# Estimates from a network trained on simulations for real and hypothetical materials (not calculations)

[ML-DFT-HSE06] C7H6Cl6O2 (P-1): predicted bandgap = 4.85 eV
[ML-DFT-HSE06] C15H12N2O4 (P-1): predicted bandgap = 3.00 eV
[ML-DFT-HSE06] SnTaNbO6 (Cc): predicted bandgap = 3.10 eV
[ML-DFT-HSE06] Na2Mg7H8Te4 (I-4): predicted bandgap = 3.54 eV
[ML-DFT-HSE06] LaGa3Pa4O16 (P-4m2): predicted bandgap = 4.37 eV
[ML-DFT-HSE06] La2Ti3O9 (Pmmm): predicted bandgap = 3.29 eV
[ML-HSEsol] Rb2ZnSnS4 (I-42m): predicted bandgap = 3.43 eV
[ML-DFT-HSE06] Ga4N15Cl5O56 (C2): predicted bandgap = 3.98 eV
[ML-HSE06+D3] Bi2Ge2Se5 (P-3m1): predicted bandgap = 0.71 eV
[ML-DFT-HSE06] Sc4Sb3P (P-62m): predicted bandgap = 0.00 eV
[ML-DFT-HSE06] Ti6H4CaNO3 (P-1): predicted bandgap = 0.00 eV
[ML-DFT-HSE06] KLiTeSe (R3m): predicted bandgap = 1.09 eV
[ML-DFT-HSE06] Ba2BS6 (P21/c): predicted bandgap = 3.07 eV
[ML-DFT-HSE06] Na2CaCeBr6Cl2 (P-1): predicted bandgap = 2.45 eV
[ML-DFT-HSE06] AgSnIrS3 (Cmcm): predicted bandgap = 0.56 eV
[ML-DFT-HSE06] LiCaF3 (Pnma): predicted bandgap = 10.03 eV